| formula | method | remark | n-SBH [eV] |
|---|---|---|---|
| tetragonal Fe₂B (101)/cubic SrO (100) interface | ML-r2SCAN+rVV10 with HSE06 band edges | this method failed a lab check | 1.68 |
| orthorhombic TiSi (001)/orthorhombic RuGa₂ (001) interface | ML-r2SCAN+rVV10 with HSE06 band edges | this method failed a lab check | 0.71 |
| C2/m NbAs2(001) on Fm-3m Mg2Si(110) | ML-r2SCAN+rVV10 with HSE06 band edges | this method failed a lab check | 0.17 |
| hexagonal Zr (10-10)/tetragonal LaOF (101) interface | ML-r2SCAN+rVV10 with HSE06 band edges | this method failed a lab check | 2.05 |
| orthorhombic Nb₃B₄ (001)/rhombohedral CuAlO₂ (01-12) interface | ML-r2SCAN+rVV10 with HSE06 band edges | this method failed a lab check | 1.36 |
| rhombohedral Sb (0001)/cubic NaF (100) interface, coincidence cell 2 | ML-r2SCAN+rVV10 with HSE06 band edges | this method failed a lab check | 4.60 |
| monoclinic Cu₆Sn₅ (100)/orthorhombic BiTaO₄ (010) interface | ML-r2SCAN+rVV10 with HSE06 band edges | this method failed a lab check | 1.59 |
| rhombohedral Bi (0001)/rhombohedral SrZrN₂ (10-14) interface | ML-r2SCAN+rVV10 with HSE06 band edges | this method failed a lab check | 0.40 |
| TaN (11-20) (P-6m2)/rhombohedral NaHoS₂ (10-11) interface | ML-r2SCAN+rVV10 with HSE06 band edges | this method failed a lab check; 4f levels left out | 0.67 |
| hexagonal Os (10-11)/orthorhombic ZrO₂ (100) interface | ML-r2SCAN+rVV10 with HSE06 band edges | this method failed a lab check | 1.89 |
| Pnma PtSi(011) on Pbam Ca2SnO4(010) | ML-r2SCAN+rVV10 with HSE06 band edges | this method failed a lab check | 1.02 |
| rhombohedral PtCoO₂ (0001)/monoclinic InGa₃N₄ (010) [wurtzite (11-20)] interface | ML-r2SCAN+rVV10 with HSE06 band edges | this method failed a lab check | 0.60 |
| tetragonal MnIr (112)/monoclinic Ca₃WO₆ (010) interface | ML-r2SCAN+rVV10 with HSE06 band edges | this method failed a lab check | 1.13 |
| Pm-3m LaPd3(100) on P42/nmc HfO2(101) | ML-r2SCAN+rVV10 with HSE06 band edges | this method failed a lab check | 2.27 |
| cubic YSb (100)/hexagonal CaAgAs (10-10) interface | ML-r2SCAN+rVV10 with HSE06 band edges | this method failed a lab check | 0.20 |
| cubic TiC (100)/trigonal CaMg₂N₂ (10-11) interface | ML-r2SCAN+rVV10 with HSE06 band edges | this method failed a lab check | 2.10 |
| P63/mmc TaS2(0001) on C2/c MgGeO3(110) | ML-r2SCAN+rVV10 with HSE06 band edges | this method failed a lab check | 2.50 |
| orthorhombic ScGe₂ (010)/tetragonal Cu₂CdGeTe₄ (110) interface | ML-r2SCAN+rVV10 with HSE06 band edges | this method failed a lab check | 0.18 |
| tetragonal TiAlN₂ (001) [rock salt (100)]/tetragonal CaHCl (001) interface | ML-r2SCAN+rVV10 with HSE06 band edges | this method failed a lab check | 0.24 |
| P21/c MoO2(100) on Fm-3m ZrO2(110) | ML-r2SCAN+rVV10 with HSE06 band edges | this method failed a lab check | 1.71 |
| tetragonal V₃S (110)/cubic TbNiSb (100) interface | ML-r2SCAN+rVV10 with HSE06 band edges | this method failed a lab check; 4f levels left out | 0.19 |
| cubic HoS (100)/hexagonal CdS (10-10) interface | ML-r2SCAN+rVV10 with HSE06 band edges | this method failed a lab check; 4f levels left out | -0.12 |
| trigonal NiTe₂ (0001)/cubic CaO (100) interface | ML-r2SCAN+rVV10 with HSE06 band edges | this method failed a lab check | 4.12 |
| TiSi₂ (111) (Fddd)/hexagonal MoS₂ (0001) interface | ML-r2SCAN+rVV10 with HSE06 band edges | this method failed a lab check | 0.52 |
| hexagonal Mg (0001)/orthorhombic TlI (001) interface | ML-r2SCAN+rVV10 with HSE06 band edges | this method failed a lab check | 0.39 |
| P4/mmm CoPt(001) on I-43d Th3P4(100) | ML-r2SCAN+rVV10 with HSE06 band edges | this method failed a lab check | -0.11 |
| trigonal PtSe₂ (0001)/trigonal Sm₂O₂S (0001) interface | ML-r2SCAN+rVV10 with HSE06 band edges | this method failed a lab check; 4f levels left out | 2.84 |
| hexagonal WN (0001)/orthorhombic FeP₂ (010) interface | ML-r2SCAN+rVV10 with HSE06 band edges | this method failed a lab check | 0.26 |
| tetragonal CuAu (101)/tetragonal MgTa₂O₆ (101) interface | ML-r2SCAN+rVV10 with HSE06 band edges | this method failed a lab check | 1.05 |
| cubic Ta₃Al₂C (110)/tetragonal AgInSe₂ (101) interface | ML-r2SCAN+rVV10 with HSE06 band edges | this method failed a lab check | -0.10 |
| orthorhombic ZrSi₂ (010)/hexagonal Al₅C₃N (0001) interface | ML-r2SCAN+rVV10 with HSE06 band edges | this method failed a lab check | 0.49 |
| cubic MgAg (100)/cubic AlAs (110) interface | ML-r2SCAN+rVV10 with HSE06 band edges | this method failed a lab check | 0.87 |